These calculated values have been blurred a little, so none is exact

[approximate HSE06] HfO2 (space group Pca21), H_i defect next to the O monovacancy (remark: the atom fills the vacancy): stabilization energy of the pair in v_O(0) + H_i(+1) → v_O–H_i(+1) = 2.47 eV